Estimates, from a fitted model

# ML-estimated band gap [eV]; ML-estimated melting point [K]; ML-estimated average volume per atom [Å^3]
MgSnH<sub>2</sub>O<sub>4</sub> 4.6, 1427, 9.01
RhBr<sub>3</sub> 1.5, 730, 25.5
Cd<sub>0.95</sub>Sn<sub>0.05</sub>S 2.5, 1510, 24.9
Lu<sub>0.24</sub>Nd<sub>0.76</sub>VO<sub>4</sub> (#141) 3.6, 2006, 14.10
CsSnAuS<sub>0.75</sub>Se<sub>2.25</sub> 2.0, 881, 31.6
Hf<sub>0.4</sub>Ti<sub>0.6</sub>Se<sub>2</sub> 0.24, 1445, 22.9
Cs2MoO3.68Cl2.32 3.5, 715, 24.6
Ba<sub>6</sub>Na<sub>2</sub>Nb<sub>2</sub>V<sub>2</sub>O<sub>17</sub> 3.4, 1682, 15.55
Nd<sub>3</sub>Mo<sub>0.15</sub>W<sub>0.85</sub>Cl<sub>3</sub>O<sub>6</sub> 3.4, 1666, 15.49
Sr<sub>3</sub>Er<sub>6</sub>Tm<sub>4</sub>Si<sub>6</sub>O<sub>30</sub> 6.4, 2136, 12.77
AgIn<sub>0.9</sub>Mn<sub>0.1</sub>Se<sub>2</sub> 1.3, 1107, 26.9
SrYb<sub>2</sub>Si<sub>3</sub>O<sub>10</sub> 4.2, 2035, 12.73
Cu<sub>1.85</sub>Zn<sub>1.06</sub>Sn<sub>0.867</sub>Sb<sub>0.153</sub>S<sub>4.07</sub> 1.5, 1204, 20.2
Sc<sub>2</sub>ZnPd<sub>3</sub>Se<sub>10</sub> 0.8, 1191, 22.2
Ga4PdBr4 (C2/c) 2.0, 574, 26.2
TbMn<sub>1.84</sub>Cu<sub>0.16</sub>O<sub>5</sub> 1.2, 1842, 11.02
Ba<sub>3</sub>BAsS<sub>7</sub> 2.6, 1282, 26.0
IrH<sub>8</sub>N<sub>2</sub>F<sub>6</sub> 3.8, 486, 8.52
LiTiGaO<sub>4</sub> 3.8, 1526, 10.24
Ba8Sn3.96Ge0.04S15 2.5, 1469, 28.6
Rb<sub>2</sub>Zn<sub>3</sub>(GeS<sub>4</sub>)<sub>2</sub> 3.3, 1121, 24.9
Y<sub>2</sub>SeP<sub>2</sub>O<sub>11</sub> 5.6, 1414, 12.95
Na<sub>2</sub>TeP<sub>2</sub>O<sub>9</sub> 4.2, 1100, 12.44
Ba<sub>3</sub>InClO<sub>4</sub> 3.8, 1823, 20.3